Properties predicted by machine learning for materials that may not exist (not first-principles results)

Calculations on P63/mmc WB2(0001) on Fm-3m NaCl(100) with ML-r2SCAN+rVV10 with HSE06 band edges (remark: this method failed a lab check) yield a Φ_Bn of 1.90 eV.

Calculations on the TbTe(100) [Fm-3m]/SiC(100) [F-43m] interface with ML-r2SCAN+rVV10 with HSE06 band edges (remark: this method failed a lab check; 4f levels left out) yield a Φ_Bn of 0.64 eV.

With ML-r2SCAN+rVV10 with HSE06 band edges, we obtain for the Au(111) [Fm-3m]/CuI(100) [F-43m] interface (remark: this method failed a lab check) a Φ_Bn of 2.03 eV.

Calculations on the Pd(111) [Fm-3m]/AgGaSe₂(110) [I-42d] interface with ML-r2SCAN+rVV10 with HSE06 band edges (remark: this method failed a lab check) yield a Φ_Bn of 0.26 eV.

Calculations on the Pt(100) [Fm-3m]/BaZnO₂(10-10) [P3₁21] interface with ML-r2SCAN+rVV10 with HSE06 band edges (remark: this method failed a lab check) yield a Φ_Bn of 2.20 eV.

With ML-r2SCAN+rVV10 with HSE06 band edges, we obtain for the Sb₂Te(0001) [P-3m1]/BAs(110) [F-43m] interface (remark: this method failed a lab check) a Φ_Bn of 1.33 eV.

With ML-r2SCAN+rVV10 with HSE06 band edges, we obtain for the HfB₂(10-11) [P6/mmm]/MgO(100) [Fm-3m] interface, fit 2 (remark: this method failed a lab check) a Φ_Bn of 3.10 eV.

Calculations on the Sb(0001) [R-3m]/MgF₂(110) [P4₂/mnm] interface with ML-r2SCAN+rVV10 with HSE06 band edges (remark: this method failed a lab check) yield a Φ_Bn of 2.64 eV.

With ML-r2SCAN+rVV10 with HSE06 band edges, we obtain for the HfGe₂(010) [Cmcm]/Ba₃As₂O₈(0001) [R-3m] interface, fit 2 (remark: this method failed a lab check) a Φ_Bn of 1.15 eV.

Calculations on the NbN(100) [Fm-3m]/Bi₂MoO₆(110) [Pca2₁] interface with ML-r2SCAN+rVV10 with HSE06 band edges (remark: this method failed a lab check) yield a Φ_Bn of 0.07 eV.

Calculations on the LaMg₂(110) [Fd-3m]/BaTe(100) [Fm-3m] interface with ML-r2SCAN+rVV10 with HSE06 band edges (remark: this method failed a lab check) yield a Φ_Bn of 0.18 eV.

Calculations on P63/mmc Ti3Al(0001) on R-3m Bi2Te2S(0001) with ML-r2SCAN+rVV10 with HSE06 band edges (remark: this method failed a lab check) yield a Φ_Bn of -0.71 eV.

Calculations on the Pd₁₃Te₃(110) [Fd-3m]/CaPtF₆(11-20) [R-3] interface, fit 2 with ML-r2SCAN+rVV10 with HSE06 band edges (remark: this method failed a lab check) yield a Φ_Bn of 0.96 eV.

With ML-r2SCAN+rVV10 with HSE06 band edges, we obtain for the CuAu(101) [P4/mmm]/GeO₂(10-10) [P3₁21] interface, fit 2 (remark: this method failed a lab check) a Φ_Bn of 2.20 eV.

With ML-r2SCAN+rVV10 with HSE06 band edges, we obtain for the NdPt₂(100) [Fd-3m]/ScAlO₃(110) [Pnma] interface (remark: this method failed a lab check; 4f levels left out) a Φ_Bn of 2.66 eV.

With ML-r2SCAN+rVV10 with HSE06 band edges, we obtain for I4/mmm MoSi2(110) on Fm-3m NaF(100), fit 2 (remark: this method failed a lab check) a Φ_Bn of 3.16 eV.

Calculations on the Co(10-10) [P6₃/mmc]/Na₃Sb(0001) [P6₃/mmc] interface with ML-r2SCAN+rVV10 with HSE06 band edges (remark: this method failed a lab check) yield a Φ_Bn of -0.26 eV.

With ML-r2SCAN+rVV10 with HSE06 band edges, we obtain for the Sn(101) [I4₁/amd]/Lu₂WO₆(001) [P2/c] interface (remark: this method failed a lab check) a Φ_Bn of 0.73 eV.

With ML-r2SCAN+rVV10 with HSE06 band edges, we obtain for P-6m2 WC(10-10) on I-4 ZnAl2Te4(100) (remark: this method failed a lab check) a Φ_Bn of 1.32 eV.

With ML-r2SCAN+rVV10 with HSE06 band edges, we obtain for the IrO₂(100) [P4₂/mnm]/CuSbS₂(001) [Pnma] interface (remark: this method failed a lab check) a Φ_Bn of 0.81 eV.

Calculations on the Au(111) [Fm-3m]/Ca₄Sb₂O(001) [I4/mmm] interface with ML-r2SCAN+rVV10 with HSE06 band edges (remark: this method failed a lab check) yield a Φ_Bn of 0.68 eV.

With ML-r2SCAN+rVV10 with HSE06 band edges, we obtain for the Ba₂Nb₅O₉(001) [P4/mmm]/LiTaO₃(11-20) [R3c] interface (remark: this method failed a lab check) a Φ_Bn of 0.63 eV.

Calculations on the NiGe(001) [Pnma]/SrSe(100) [Fm-3m] interface with ML-r2SCAN+rVV10 with HSE06 band edges (remark: this method failed a lab check) yield a Φ_Bn of 1.08 eV.

With ML-r2SCAN+rVV10 with HSE06 band edges, we obtain for the Pd₂B(110) [Pnnm]/BeO(10-10) [P6₃mc] interface (remark: this method failed a lab check) a Φ_Bn of 5.22 eV.

With ML-r2SCAN+rVV10 with HSE06 band edges, we obtain for the Au(100) [Fm-3m]/CaNb₂O₆(100) [Pbcn] interface (remark: this method failed a lab check) a Φ_Bn of 3.73 eV.

Calculations on the HfSi(110) [Pnma]/BiVO₄(010) [C2/c] interface with ML-r2SCAN+rVV10 with HSE06 band edges (remark: this method failed a lab check) yield a Φ_Bn of 0.29 eV.

Calculations on the Mg(0001) [P6₃/mmc]/Ga₂Te₅(121) [I4/m] interface with ML-r2SCAN+rVV10 with HSE06 band edges (remark: this method failed a lab check) yield a Φ_Bn of 0.53 eV.

Calculations on the Zr₃O(11-23) [R-3c]/RbO(001) [Immm] interface with ML-r2SCAN+rVV10 with HSE06 band edges (remark: this method failed a lab check) yield a Φ_Bn of 2.66 eV.

Calculations on the Pd₂Si(10-10) [P-62m]/BaF₂(111) [Fm-3m] interface with ML-r2SCAN+rVV10 with HSE06 band edges (remark: this method failed a lab check) yield a Φ_Bn of 3.25 eV.

Calculations on the NiMnSb(111) [F-43m]/Cu₂ZnSiTe₄(001) [I-42m] interface with ML-r2SCAN+rVV10 with HSE06 band edges (remark: this method failed a lab check) yield a Φ_Bn of 0.40 eV.

Calculations on Fm-3m Al(111) on P-31m PbSb2O6(10-11) with ML-r2SCAN+rVV10 with HSE06 band edges (remark: this method failed a lab check) yield a Φ_Bn of 0.45 eV.

Calculations on the La(111) [Fm-3m]/ZnGeO₃(0001) [R-3] interface with ML-r2SCAN+rVV10 with HSE06 band edges (remark: this method failed a lab check) yield a Φ_Bn of 0.06 eV.